Output of a DFT surrogate for materials that may not exist (not simulated directly).

crystal  space group  method  highest phonon frequency [cm-1]
Ba$_{2}$Cd$_{6}$Cu$_{3}$HgO$_{12}$  P$\bar{1}$, no. 2  ML-DFT-r2SCAN  604
Ho3RuC4  C2/m  ML-DFT-r2SCAN  1249
HgNiO$_{2}$  R$\bar{3}$m, no. 166  ML-DFT-r2SCAN  668
HoIn(BO$_{3}$)$_{2}$  R$\bar{3}$, no. 148  ML-DFT-r2SCAN  1391
K$_{2}$Ni$_{3}$S$_{4}$  Fmmm, no. 69  ML-DFT-r2SCAN  381
C$_{15}$H$_{8}$FNO$_{2}$  P$\bar{1}$, no. 2  ML-r2SCAN+U+rVV10  3174
CaRu$_{2}$Ge$_{2}$  I4/mmm, no. 139  ML-DFT-r2SCAN  293
MoPd$_{3}$C$_{8}$O$_{24}$  Imm2, no. 44  ML-r2SCAN+rVV10  1702